Within ML-r²SCAN, Ba4CaSi2Pd2 [P-62m] is found to have a bulk/shear modulus ratio of 2.87. Within ML-r²SCAN+rVV10, Ba3OTeS [Ccce] is found to have a bulk/shear modulus ratio of 2.06. In3AgY8 [P6_3mc] was studied in ML-r²SCAN, where its bulk/shear modulus ratio equals 2.02. Pd4IrY5 [P4/mmm] was studied in ML-r²SCAN, where its bulk/shear modulus ratio equals 3.03. SbFeMo2O8 [R-3m] was studied in ML-r²SCAN+U, where its bulk/shear modulus ratio equals 2.08. Within ML-r²SCAN, CaCd2Se2 [I4/mmm] is found to have a bulk/shear modulus ratio of 2.74. Na2SbAsSe4 [C2] was studied in ML-r²SCAN+rVV10, where its bulk/shear modulus ratio equals 1.77. Li2RuAg [P4/mmm] was studied in ML-r²SCAN, where its bulk/shear modulus ratio equals 2.07. Within ML-r²SCAN, TiN [P6_3/mmc] is found to have a bulk/shear modulus ratio of 1.48. Within ML-r²SCAN, Nb4Al2Cu3 [Cmcm] is found to have a bulk/shear modulus ratio of 2.57. Within ML-r²SCAN, NbPd4Sb [Cmmm] is found to have a bulk/shear modulus ratio of 4.88. Sn8PdY2 [P4/mmm] was studied in ML-r²SCAN, where its bulk/shear modulus ratio equals 3.59.